Surrogate-model predictions

Ag(111)/Cr(100) junction by surrogate r2SCAN+rVV10 => work per unit area to separate the interface into two free surfaces 2.2 J/m2
TaAs2(20-1)/TiIr3(100) junction by surrogate r2SCAN+rVV10 => work per unit area to separate the interface into two free surfaces 3.7 J/m2
Sb(0001)/C49-type TiSi2(010) interface by surrogate r2SCAN+rVV10 (remark: this method has passed no lab check, and failed one on pairs that react) => reversible work per unit area to separate the interface into two free surfaces 1 J/m2
Pm-3m HoRh(110) on F-43m ZnTe(100) by surrogate r2SCAN+rVV10 (remark: this method failed a lab check: work of separation) => work per unit area to separate the interface into two free surfaces 1.7 J/m2
ScNi2(100)/Co2MnAl(111) junction by surrogate r2SCAN+rVV10 => work per unit area to separate the interface into two free surfaces 4.3 J/m2
Ti2O3(0001)/Pt(111) junction by surrogate r2SCAN+rVV10 => work per unit area to separate the interface into two free surfaces 3.5 J/m2
Ti5Al2C3(0001)/BeTe(111)A junction by surrogate r2SCAN+rVV10 (remark: this method failed a lab check: work of separation) => work per unit area to separate the interface into two free surfaces 2.6 J/m2
La(001)/OsB2(210) interface by surrogate r2SCAN+rVV10 (remark: this method has passed no lab check, and failed one on pairs that react) => reversible work per unit area to separate the interface into two free surfaces 3.2 J/m2
HfSi2(010)/SrPd2(100) junction by surrogate r2SCAN+rVV10 => work per unit area to separate the interface into two free surfaces 3 J/m2
In(110)/Ag(111) junction by surrogate r2SCAN+rVV10 => work per unit area to separate the interface into two free surfaces 1.6 J/m2
VH2(110)/Ge(110) junction by surrogate r2SCAN+rVV10 (remark: this method failed a lab check: work of separation) => work per unit area to separate the interface into two free surfaces 2.2 J/m2
Mo2N(001)/BaMg2Bi2(0001) junction by surrogate r2SCAN+rVV10 (remark: this method failed a lab check: work of separation) => work per unit area to separate the interface into two free surfaces 1.4 J/m2